{"formula": "In0.5Al0.1875Ga0.3125As/In0.1875Al0.25Ga0.5625As heterojunction grown on InP(001)", "xc": "ML-HSE06 + SOC", "remark": "this method failed a lab check", "VBO (In0.5Al0.1875Ga0.3125As relative to In0.1875Al0.25Ga0.5625As) [eV]": -0.08}